A fitted model's guesses.

Task: estimate the ML-r2SCAN and r2SCAN+rVV10 result for Sr(OH)F·4H2O (space group P-1).
Answer: static dielectric constant 6.14

Q: What does ML-DFT-r2SCAN give for Si2N5 (space group Pna21, no. 33)?
A: The static dielectric constant is 5.38.

Task: estimate the ML-DFT-r2SCAN result for Ba10Ti3Sb2Rh2Pb3O30 (space group P-1).
Answer: static dielectric constant 39.5

Task: estimate the ML-r2SCAN and r2SCAN+rVV10 result for Pb2CICl4F3 (space group P4/nmm, no. 129).
Answer: static dielectric constant 24.2

Q: What does ML-r2SCAN and r2SCAN+rVV10 give for MnCuAsS4 (space group I-4, no. 82)?
A: The static dielectric constant is 10.4.

Task: estimate the ML-r2SCANh result for TlBi7Ga16O36 (space group Pm, no. 6).
Answer: static dielectric constant 22.0

Task: estimate the ML-r2SCAN and r2SCAN+rVV10 result for Ba2DyAlS5 (space group Cmc21, no. 36).
Answer: static dielectric constant 11.5

Q: What does ML-r2SCAN+U and HSE06 give for Hf2MnP4WO16 (space group I-4m2)?
A: The static dielectric constant is 10.3.

Task: estimate the ML-DFT-r2SCAN result for GaTa3N6 (space group R-3).
Answer: static dielectric constant 64.0

Task: estimate the ML-r2SCAN+rVV10 and HSE06 result for Mn2Fe3CoP6O24 (space group C2/c, no. 15).
Answer: static dielectric constant 10.3

Q: What does ML-DFT-r2SCAN give for Ta3CdBiTeO12 (space group P-1, no. 2)?
A: The static dielectric constant is 47.3.

Q: What does ML-DFT-r2SCAN give for Ca2PdSe (space group R-3m)?
A: The static dielectric constant is 21.9.

Task: estimate the ML-DFT-r2SCAN result for BaReTeO5F2 (space group P21/c, no. 14).
Answer: static dielectric constant 13.7

Task: estimate the ML-r2SCAN+U and PBEsol+U result for NaAu(SO4)2 (space group P21/c, no. 14).
Answer: static dielectric constant 5.85

Q: What does ML-DFT-r2SCAN give for CaMg2Sc2O6 (space group Cmcm, no. 63)?
A: The static dielectric constant is 19.1.

Q: What does ML-r2SCAN+U and HSE06 give for Hg2IrF6 (space group Fm-3m, no. 225)?
A: The static dielectric constant is 8.9.

Q: What does ML-r2SCAN and r2SCAN+rVV10 give for KTbSiS4 (space group P212121, no. 19)?
A: The static dielectric constant is 9.4.

Q: What does ML-r2SCAN and r2SCAN+rVV10 give for cadmium gallium selenide (space group Pc, no. 7)?
A: The static dielectric constant is 9.6.

Task: estimate the ML-r2SCAN+U and HSE06 result for Y11CuW12O48 (space group C2/m, no. 12).
Answer: static dielectric constant 19.8

Task: estimate the ML-r2SCAN+rVV10 result for Sr3PbS4 (space group Pm-3m, no. 221).
Answer: static dielectric constant 38.4

Task: estimate the ML-r2SCANh result for Sr5Ti10Zn2O27 (space group P21/c, no. 14).
Answer: static dielectric constant 28.3

Q: What does ML-r2SCAN+rVV10 give for SnNd2Si2Se8 (space group C2/c)?
A: The static dielectric constant is 17.4.

Q: What does ML-DFT-r2SCAN give for Cs2K2TiO4 (space group R3m)?
A: The static dielectric constant is 8.5.

Task: estimate the ML-DFT-r2SCAN result for PmScBe6Si2O13 (space group R-3m).
Answer: static dielectric constant 11.6

Q: What does ML-r2SCAN+rVV10 give for K2Cu3AlTe4 (space group P21)?
A: The static dielectric constant is 10.5.

Task: estimate the ML-PBE0 result for Ca2TiO4 (space group Pnma).
Answer: static dielectric constant 8.5

Q: What does ML-r2SCAN and HSE06 give for cobalt antimonate (space group P-31m, no. 162)?
A: The static dielectric constant is 10.2.

Q: What does ML-DFT-r2SCAN give for Ta2Pd3S8 (space group Pbam, no. 55)?
A: The static dielectric constant is 12.7.

Q: What does ML-DFT-r2SCAN give for Sc4Zn2Sn2SO15 (space group P21/m, no. 11)?
A: The static dielectric constant is 15.5.

Task: estimate the ML-DFT-r2SCAN result for lithium hexafluorozirconate (space group P-31m, no. 162).
Answer: static dielectric constant 9.0

Task: estimate the ML-r2SCAN and r2SCAN+rVV10 result for LiCuSiS3 (space group P42/mnm, no. 136).
Answer: static dielectric constant 7.0

Task: estimate the ML-r2SCAN+U result for AcNpO5 (space group Immm, no. 71).
Answer: static dielectric constant 13.9